Estimates, from a fitted model

Columns: ML-estimated average volume per atom [Å³]; ML-estimated melting temperature [K]; ML-estimated bulk modulus [GPa]
H11C6BrN12 10.29, 431, 15
Ba2LaZn2TaO8 14.48, 1825, 120
Zr4Ni2Ir9 15.27, 2209, 250
NaY2Zr2S2O5 15.87, 2063, 100
ZrAs2C4I2Cl2O6 23.1, 648, 11
MgCd(SeCN)4 21.8, 565, 14
P21/c Tb3Si3O10F 12.53, 1949, 140
Li2P2NiO7 10.83, 1292, 72
AgNa2Sn 24.9, 819, 29
Sr2Si4Y2CO16 13.01, 1747, 100
LaTc 24.5, 1344, 71
K2Ca2Ta3S10 24.7, 1288, 32
SrGdSe3 27.4, 1624, 51
SrAu2F8 16.14, 641, 21
TiPI7O 38.7, 456, 9
I-42m AsCu3O4 12.15, 1090, 90
LuV2BiO8 13.47, 1554, 120
C6Co2H4Na2S14 18.67, 618, 18
MgCrAsO5 11.47, 1780, 110
LaY2TaTiO9 12.93, 2180, 140
Ba8H8I2NS2Rh 24.5, 1167, 29
GdSn5 26.4, 872, 55
SrGa2ZnS5 22.1, 1306, 46
K3Fe2Mo3O12 16.67, 1219, 34
GdMo6S8 18.07, 1665, 100
NaCdY2As3Se12 26.2, 967, 32
Tb3MgH7NO7 9.57, 1155, 90
TbCrGa4 17.53, 1321, 90
Ba3Bi4Rh4 27.3, 1281, 61
P21/m Ca2P7Br 22.3, 1138, 39
EuH10PS3O5 11.81, 615, 24
EuPSbO6 13.15, 1413, 100